ML-RPBE gives the (101) surface of tetragonal Na2TlTaO4 in I-42m, tetragonal a hydrogen adsorption energy calculated with the RPBE functional of 1.0 eV.

ML-RPBE gives the (11-2) surface of Ba2Ni3PtTl2In2 in Pm a hydrogen adsorption energy calculated with the RPBE functional of -0.4 eV.

ML-DFT-r2SCAN predicts that the (100) surface of monoclinic Tb5NiS4 in C2/m, monoclinic has a r2SCAN-calculated hydrogen adsorption energy ΔE_H of -0.8 eV.

ML-RPBE predicts that the (130) surface of orthorhombic Zr3MgC in Cmcm, orthorhombic has a hydrogen adsorption energy calculated with the RPBE functional of -1.1 eV.

ML-RPBE gives the (11-1) surface of Sc4Co5Ga in C2/m a nitrogen adsorption energy calculated with the RPBE functional of -1.8 eV.

ML-DFT-r2SCAN predicts that the (331) surface of cubic AcLaN8 in Fm-3m, cubic has a r2SCAN-calculated oxygen adsorption energy ΔE_O of 0.4 eV.

an ML model of the study of adsorption in HSE06+D4 (starting from r2SCAN's structures) gives the (110) surface of Y2AlGe2 in P4/mbm an energy of adsorption of hydrogen from D4-corrected HSE06 of -0.8 eV.

ML-RPBE gives the (0001) surface of trigonal Ta3Pt3MoSe6S8 in P-3, trigonal an adsorption energy of NH calculated with the RPBE functional of 1.5 eV.

ML-DFT-r2SCAN predicts that the (122) surface of orthorhombic MnPd5Zn4 in Pmmm, orthorhombic has a r2SCAN-calculated hydrogen adsorption energy ΔE_H of -0.4 eV.

ML-RPBE predicts that the (121) surface of HfZr4TiCa4 in P4/m has a hydrogen adsorption energy calculated with the RPBE functional of -0.9 eV.

ML-RPBE gives the (001) surface of orthorhombic Ag6AlSn in Pmm2, orthorhombic an adsorption energy of CH3 calculated with the RPBE functional of 1.0 eV.

ML-RPBE gives the (100) surface of monoclinic Pr3YO in Cm, monoclinic a nitrogen adsorption energy calculated with the RPBE functional of -2.4 eV.

ML-RPBE predicts that the (021) surface of orthorhombic Co5Tl2As in Cmmm, orthorhombic has a nitrogen adsorption energy calculated with the RPBE functional of 0.2 eV.

ML-DFT-r2SCAN predicts that the (111) surface of Ga3CuNi3B2Pt6 in Pmmm has a r2SCAN-calculated hydrogen adsorption energy ΔE_H of -0.7 eV.

ML-RPBE predicts that the (001) surface of orthorhombic Zr4Zn3In in Pmm2, orthorhombic has an adsorption energy of CO calculated with the RPBE functional of -2.0 eV.

an ML model of the study of adsorption in HSE06 (starting from r2SCAN's structures) gives the (001) surface of CaFe2O4-type BaLa2O4 a F adsorption energy (HSE06) of 0.4 eV.